{"compound": "Mg2SiO4", "space_group": "I4/mmm, no. 139", "system": "O interstitial (O_i)", "method": "ML-HSE", "remark": "further charges may be stable", "transition level above valence band (+1/0) [eV]": 0.6}
{"compound": "ZnTe", "space_group": "F-43m", "system": "Zn on Te's site", "method": "ML-HSE", "remark": "further charges may be stable", "transition level above valence band (+1/0) [eV]": 1.0}
{"compound": "SnCaO3", "space_group": "Pnma, no. 62", "system": "Mn replacing Ca (Mn_Ca)", "method": "ML-HSE", "remark": "further charges may be stable", "transition level above valence band (+1/0) [eV]": 2.0}
{"compound": "InCuSe2", "space_group": "I-42d, no. 122", "system": "I replacing Se (I_Se)", "method": "ML-r2SCAN with HSE06 band edges", "remark": "further charges may be stable", "transition level above valence band (+1/0) [eV]": 0.8}
{"compound": "BaAl2Ge2O8", "space_group": "P21/c", "system": "Al on Ge's site", "method": "ML-HSE", "remark": "further charges may be stable", "transition level above valence band (+1/0) [eV]": 0.5}
{"compound": "TiBaO3", "space_group": "C2221, no. 20", "system": "interstitial H atom (H_i)", "method": "ML-r2SCAN with HSE06 band edges", "remark": "further charges may be stable", "transition level above valence band (+1/0) [eV]": 3.5}
{"compound": "Li3NaSiO4", "space_group": "I41/a, no. 88", "system": "Mg replacing Na (Mg_Na)", "method": "ML-HSE", "remark": "further charges may be stable", "transition level above valence band (+1/0) [eV]": 5.9}
{"compound": "SrGa2O4", "space_group": "P21/c", "system": "La on Sr's site", "method": "ML-HSE", "remark": "further charges may be stable", "transition level above valence band (+1/0) [eV]": 4.8}